Estimated by a model fitted to DFT

rhombohedral MoB2 (01-12) deposited on rhombohedral CaGa2As2 (10-14) / ML-r2SCAN+rVV10 (remark: this method failed a lab check: work of separation) / work per unit area to separate the interface into two free surfaces: 1.82 J m⁻²
Fm-3m ZrB12(100) on I4/mcm Hf2Si(101) / ML-r2SCAN+rVV10 / work per unit area to separate the interface into two free surfaces: 4.28 J m⁻²
hexagonal Ti3Se4 (11-20) deposited on TiSi2 (010) [Cmcm] / ML-r2SCAN+rVV10 / work per unit area to separate the interface into two free surfaces: 1.89 J m⁻²
hexagonal Mg (0001) deposited on tetragonal Sn (101) / ML-r2SCAN+rVV10 / work per unit area to separate the interface into two free surfaces: 1.21 J m⁻²
cubic YbIn (100) deposited on orthorhombic NiB (010) / ML-r2SCAN+rVV10 / work per unit area to separate the interface into two free surfaces: 2.52 J m⁻²
orthorhombic GdAlO3 (001) deposited on HfO2 (110) [Pca21] / ML-r2SCAN+rVV10 / work per unit area to separate the interface into two free surfaces: 2.57 J m⁻²
cubic Pd (100) deposited on tetragonal Ca4Bi2O (001) / ML-r2SCAN+rVV10 (remark: this method failed a lab check: work of separation) / work per unit area to separate the interface into two free surfaces: 2.01 J m⁻²
P63/mmc Sr(10-10) on P6/mmm VB2(10-12) / ML-r2SCAN+rVV10 / work per unit area to separate the interface into two free surfaces: 2.35 J m⁻²
W (100) [Pm-3n] deposited on orthorhombic NiSb2 (010) / ML-r2SCAN+rVV10 / work per unit area to separate the interface into two free surfaces: 3.22 J m⁻²
monoclinic CuAl (10-1) deposited on orthorhombic BaCu4S3 (010) / ML-r2SCAN+rVV10 (remark: this method failed a lab check: work of separation) / work per unit area to separate the interface into two free surfaces: 1.36 J m⁻²
CuAu(101) on C-ended WC(0001) (tungsten carbide structure) / ML-r2SCAN+rVV10 (remark: this method has passed no lab check, and failed one on pairs that react) / reversible work per unit area to separate the interface into two free surfaces: 3.27 J m⁻²
tetragonal KGa3 (112) deposited on rhombohedral Ca2AsI (10-14) / ML-r2SCAN+rVV10 / work per unit area to separate the interface into two free surfaces: 0.72 J m⁻²
Pt3Sn(111) on Si-ended CoSi(111) (FeSi structure) / ML-r2SCAN+rVV10 (remark: this method has passed no lab check, and failed one on pairs that react) / reversible work per unit area to separate the interface into two free surfaces: 3.26 J m⁻²
tetragonal PdHg (110) deposited on rhombohedral Bi2Te3 (0001) / ML-r2SCAN+rVV10 (remark: this method failed a lab check: work of separation) / work per unit area to separate the interface into two free surfaces: 0.84 J m⁻²
I4/mmm ZrAl3(001) on P63mc InN(10-10) / ML-r2SCAN+rVV10 (remark: this method failed a lab check: work of separation) / work per unit area to separate the interface into two free surfaces: 2.54 J m⁻²
hexagonal Ru (0001) deposited on tetragonal Cu2CdGeTe4 (103) / ML-r2SCAN+rVV10 (remark: this method failed a lab check: work of separation) / work per unit area to separate the interface into two free surfaces: 2.45 J m⁻²
hexagonal MnAs (10-10) deposited on cubic LaS (100) / ML-r2SCAN+rVV10 / work per unit area to separate the interface into two free surfaces: 1.18 J m⁻²
hexagonal Co (0001) deposited on monoclinic In2Si2O7 (110) / ML-r2SCAN+rVV10 (remark: this method failed a lab check: work of separation) / work per unit area to separate the interface into two free surfaces: 1.49 J m⁻²
cubic LaPt2 (111) deposited on tetragonal TaO2 (100) / ML-r2SCAN+rVV10 / work per unit area to separate the interface into two free surfaces: 2.47 J m⁻²
rhombohedral Bi (0001) deposited on monoclinic Cu2SnS3 (010) / ML-r2SCAN+rVV10 (remark: this method failed a lab check: work of separation) / work per unit area to separate the interface into two free surfaces: 0.56 J m⁻²
hexagonal Ru (0001) deposited on orthorhombic BaI2 (001) / ML-r2SCAN+rVV10 (remark: this method failed a lab check: work of separation) / work per unit area to separate the interface into two free surfaces: 0.78 J m⁻²
orthorhombic Ag3Sn (100) deposited on cubic MgAu (111) / ML-r2SCAN+rVV10 / work per unit area to separate the interface into two free surfaces: 1.73 J m⁻²
cubic YP (100) deposited on tetragonal Mn2Au (001) / ML-r2SCAN+rVV10 / work per unit area to separate the interface into two free surfaces: 1.86 J m⁻²
orthorhombic YGe (111) deposited on orthorhombic PdGe (011) / ML-r2SCAN+rVV10 / work per unit area to separate the interface into two free surfaces: 1.82 J m⁻²